Vac_C migration in Y5Al3C4 (P4/mbm) (path: the easiest) was studied in ML-r2SCAN on a learned potential's paths, where its Em equals 2.92 eV.
La3LuNpO8 (P4/mmm) was studied in ML-DFT (r2SCAN), where its E_f equals -3.70 eV/atom.
LaNb16In4Ru2Au (Cmcm) was studied in ML-DFT (r2SCAN), where its estimated E_gap equals 0.00 eV.
monolayer InSe/Pt3Sn (111) was studied in ML-r2SCAN+rVV10, where its unrelaxed work of separation W_sep equals 0.57 J/m2.